formula  space group  theory  result
Co2 Mn2 Rh3 Sb2 V5  P4/nmm  ML-r²SCAN, quasi-harmonic to first order  mean linear thermal expansion at 300 K by r2SCAN 10.4 10⁻⁶/K
Pd2 Sn2 Sr1  I4/mmm  ML-r²SCAN  mean linear thermal expansion at 300 K 15.4 ppm/K
C6H12MgO14P2  P-1  ML-r²SCAN  mean linear thermal expansion at 300 K 15.2 ppm/K
Ni3CaSi4  P21/m  ML-r²SCAN  mean linear thermal expansion at 300 K 10.7 ppm/K